Estimates for ideal, clean interfaces

When Al(110) (Fm-3m) with a ZrSi2(021) (Cmcm) overlayer is calculated with ML-predicted r2SCAN+rVV10, the work per unit area to separate the interface into two free surfaces is 2.1 J m-2. When Fm-3m Pt(100) on I-42d AgGaSe2(110) is calculated with ML-predicted r2SCAN+rVV10 (remark: this method failed a lab check: work of separation), the work per unit area to separate the interface into two free surfaces is 2.4 J m-2. We ran ML-predicted r2SCAN+rVV10 on Bi4Se3(0001) (R-3m) with an In(001) (I4/mmm) overlayer and found that its work per unit area to separate the interface into two free surfaces is 0.5 J m-2. When Mg2Si(111) (Fm-3m) with an YOF(01-12) (R-3m) overlayer is calculated with ML-predicted r2SCAN+rVV10, the work per unit area to separate the interface into two free surfaces is 0.9 J m-2. When Im-3m Ta(110) on Fm-3m Cs2SnCl6(111) is calculated with ML-predicted r2SCAN+rVV10 (remark: this method failed a lab check: work of separation), the work per unit area to separate the interface into two free surfaces is 1.9 J m-2. When B6As(01-12) (R-3m) with a TiB2(0001) (P6/mmm) overlayer is calculated with ML-predicted r2SCAN+rVV10 (remark: this method failed a lab check: work of separation), the work per unit area to separate the interface into two free surfaces is 5.2 J m-2. We ran ML-predicted r2SCAN+rVV10 on Pnma Cr3C2(100) on Fm-3m CaF2(110) (remark: this method failed a lab check: work of separation) and found that its work per unit area to separate the interface into two free surfaces is 1.3 J m-2. When LaNi2(111) (Fd-3m) with a LaZn(110) (Pm-3m) overlayer is calculated with ML-predicted r2SCAN+rVV10, the work per unit area to separate the interface into two free surfaces is 1.8 J m-2. We ran ML-predicted r2SCAN+rVV10 on I41md NbAs(001) on Cmcm ZrGe2(001) and found that its work per unit area to separate the interface into two free surfaces is 3.6 J m-2. We ran ML-predicted r2SCAN+rVV10 on Pm-3n Nb3Sn(100) on P42/n Hf3Ge(100) and found that its work per unit area to separate the interface into two free surfaces is 4.2 J m-2. When HfZrO4(101) (P-1) [baddeleyite (-101)] with a Cu2CdSiSe4(110) (Pmn21) overlayer is calculated with ML-predicted r2SCAN+rVV10, the work per unit area to separate the interface into two free surfaces is 0.6 J m-2. When P4/mbm V3B2(100) on Pmmm KAuO2(010) is calculated with ML-predicted r2SCAN+rVV10 (remark: this method failed a lab check: work of separation), the work per unit area to separate the interface into two free surfaces is 2.4 J m-2. When Pm-3m SrHg(100) on Pm-3m LaAlO3(110) is calculated with ML-predicted r2SCAN+rVV10 (remark: this method failed a lab check: work of separation), the work per unit area to separate the interface into two free surfaces is 1.2 J m-2. We ran ML-predicted r2SCAN+rVV10 on Hf3Te2(001) (I4/mmm) with a Hf3Ge(100) (P42/n) overlayer and found that its work per unit area to separate the interface into two free surfaces is 1.6 J m-2. When NaAlF4(010) (Cmcm) with a Sr2SnS4(010) (Ama2) overlayer is calculated with ML-predicted r2SCAN+rVV10, the work per unit area to separate the interface into two free surfaces is 0.4 J m-2. We ran ML-predicted r2SCAN+rVV10 on NiSb(0001) (P63/mmc) with an YIr2(110) (Fd-3m) overlayer and found that its work per unit area to separate the interface into two free surfaces is 3.8 J m-2. We ran ML-predicted r2SCAN+rVV10 on Ge4As2Te7(0001) (R-3m) with a ThP(100) (Fm-3m) overlayer (remark: this method failed a lab check: work of separation) and found that its work per unit area to separate the interface into two free surfaces is 0.9 J m-2. When Pnma Ru2Si(001) on P42/mnm MnF2(100) is calculated with ML-predicted r2SCAN+rVV10 (remark: this method failed a lab check: work of separation), the work per unit area to separate the interface into two free surfaces is 0.8 J m-2. When NiO(100) (Fm-3m) with a TlInSe2(211) (I4/mcm) overlayer is calculated with ML-predicted r2SCAN+rVV10, the work per unit area to separate the interface into two free surfaces is 0.8 J m-2. We ran ML-predicted r2SCAN+rVV10 on Cu3VS4(110) (P-43m) with a Co2MnSi(110) (Fm-3m) overlayer (remark: this method failed a lab check: work of separation) and found that its work per unit area to separate the interface into two free surfaces is 1.6 J m-2. We ran ML-predicted r2SCAN+rVV10 on KAs(001) (P212121) with an In(001) (I4/mmm) overlayer (remark: this method failed a lab check: work of separation) and found that its work per unit area to separate the interface into two free surfaces is 0.5 J m-2. We ran ML-predicted r2SCAN+rVV10 on InSb(110) (F-43m) with a Nb(110) (Im-3m) overlayer (remark: this method failed a lab check: work of separation) and found that its work per unit area to separate the interface into two free surfaces is 2.2 J m-2. We ran ML-predicted r2SCAN+rVV10 on YCu5(0001) (P6/mmm) with a Th(110) (Fm-3m) overlayer and found that its work per unit area to separate the interface into two free surfaces is 2.6 J m-2. We ran ML-predicted r2SCAN+rVV10 on Fd-3m HfMo2(111) on Fm-3m NaF(100) (remark: this method failed a lab check: work of separation) and found that its work per unit area to separate the interface into two free surfaces is 1 J m-2.